{"compound": "Zr3ScZn9Ni15P2", "space_group": "R-3m", "method": "ML-r2SCAN", "C12 [GPa]": 126}
{"compound": "Er4MgPd intermetallic", "space_group": "No. 216", "method": "ML-r2SCAN", "C12 [GPa]": 41}